ML-r²SCAN predicts that Zn3Zr3O in Fd-3m has a bulk modulus of 135 GPa.